Crystal; Symmetry; System; Functional; Remark; Result
MnSb(10-10) (P63/mmc) deposited on ZrO2(001) (P42/nmc), fit 3; -; -; ML-r2SCAN+rVV10 with HSE06 band edges; this method failed a lab check; electron barrier 1.25 eV
ordered AuIn0.5Ga0.5; Pmmn; -; ML-HSE06; -; estimated band gap 0.00 eV
La4SiPS2; P2/m; (10-1) surface; ML-r2SCAN+rVV10; -; work function 2.91 eV
Zr4NbC5; I4/mmm; -; ML-r2SCAN; -; resistivity at 300 K 28.0 μΩ cm
CaSe(100) (Fm-3m) covered by PaN(111) (Fm-3m); -; -; ML-r2SCAN+rVV10; this method failed a lab check; work of separation 1.11 J/m²
Ag2ZrSe2S; C2/m; -; ML-r2SCAN and r2SCAN+rVV10; -; static dielectric constant 16.6
ruthenium containing dissolved gold at 550 kelvin; -; -; ML-r2SCAN; -; free energy of segregation to grain boundaries -0.71 eV
AgGaTe2(110) (I-42d) covered by MoO2(001) (P42/mnm); -; -; ML-r2SCAN+rVV10; this method failed a lab check; work of separation 0.72 J/m²
NiPt2; P1; -; ML-r2SCAN; -; estimated band gap 0.00 eV
Li2CuV2O7; C2/c; -; ML-r2SCAN+U; -; estimated band gap 2.14 eV
1L Sb2Te3 contacted by TaSe2; -; -; ML-r2SCAN+rVV10; -; unrelaxed work of separation 0.30 J/m²
3C-SiC(100)/YPd3 interface; -; -; ML-r2SCAN with HSE06 band edges; this method failed a lab check; electron barrier 0.67 eV
Pt; Fm-3m; dilute Pd solute; ML-r2SCAN; -; heat of solution from its element -0.21 eV
(103)-oriented TlAg2AlTe4 surface; I-4; -; ML-r2SCAN+rVV10; -; surface energy 0.43 J/m2
amorphous As41Ga41Si18; -; -; ML-HSE06; a learned potential made the glass; estimated gap without tail states 2.03 eV
amorphous Si42La43Ta15 oxynitride with 34% N; -; -; ML-r2SCAN; a learned potential made the glass; formation energy -2.62 eV/atom
Ge7MoTe16; I-4; -; ML-r2SCAN+rVV10; -; estimated band gap 0.26 eV
a-SiO2/a-HfO2 (oxide layer: 75% Ga + 25% Pm); -; -; ML-r2SCAN; "a learned potential made the glass; this method failed a lab check; the HfO2 is largely crystalline"; threshold shift -0.101 V
CrSMoO6; P-31c; -; ML-r2SCAN+U; without LO-TO splitting; highest zone-center phonon 900 cm-1
In0.5Al0.1875Ga0.3125As–Zn0.6875Mg0.3125Se0.625Te0.375 heterointerface grown on InP(001); -; -; ML-HSE06+SOC; this method failed a lab check; electron barrier from the first layer into the second 0.66 eV
Al3Ag3Ge2S2O6; Pmn21; -; ML-r2SCAN+rVV10; -; hole mass 1.21 m_e
Mo3MnC2; Pc; -; ML-r2SCAN; without LO-TO splitting; highest zone-center phonon 666 cm-1
(205)-oriented Ba8Bi4O17 surface; Cm; -; ML-r2SCAN+rVV10; -; surface energy 0.84 J/m2
Na2Ir2S7; I41md; V_S⁰ center, S-rich; ML-r2SCAN; -; formation energy 0.58 eV